Neural-network predictions for known or invented materials (not calculations):

At the ML-r²SCAN+U level, Sr2CoTaO6 (Fm-3m) shows a hole Fröhlich coupling constant of 4.2.

At the ML-r²SCAN+rVV10 and r²SCAN level, Fr2Hg2GeAs4P2 (P2) shows a hole Fröhlich coupling constant of 1.00.

According to ML-r2SCAN, Li2BSO4F3 (P-1) has a hole Fröhlich coupling constant of 14.5.

At the ML-r²SCAN+rVV10 and r²SCAN level, Mg2HgCdSe4 (I-42m) shows a hole Fröhlich coupling constant of 1.53.

At the ML-r²SCAN+rVV10 and r²SCAN level, Tl2CuTaTe4 (Pccm) shows a hole Fröhlich coupling constant of 1.20.

At the ML-r2SCAN level, InAl7Sb8 (F-43m) shows a hole Fröhlich coupling constant of 0.149.

At the ML-r2SCAN level, CeCdF6 (R-3) shows a hole Fröhlich coupling constant of 9.0.

According to ML-r2SCAN, Y3ONS2 (C2/m) has a hole Fröhlich coupling constant of 2.49.

According to ML-r2SCAN, Mg4Al3Co8B18O36 (Cc) has a hole Fröhlich coupling constant of 4.3.

According to ML-r2SCAN, PbGe(AsO4)2 (C2/c) has a hole Fröhlich coupling constant of 6.8.

According to ML-r2SCAN, Hf6SnGe3O20 (P63) has a hole Fröhlich coupling constant of 6.7.

At the ML-r2SCAN level, Sc3Ga3Sb2S6O8 (P-1) shows a hole Fröhlich coupling constant of 3.13.

According to ML-r2SCAN, TiPdGe (F-43m) has a hole Fröhlich coupling constant of 0.216.

At the ML-r2SCAN level, SrZnAl2S5 (P21) shows a hole Fröhlich coupling constant of 3.15.

According to ML-r2SCAN, GaAl3N4 (P-43m) has a hole Fröhlich coupling constant of 1.68.

According to ML-r²SCAN+rVV10 and r²SCAN, RbBiGeS4 (C2/c) has a hole Fröhlich coupling constant of 3.7.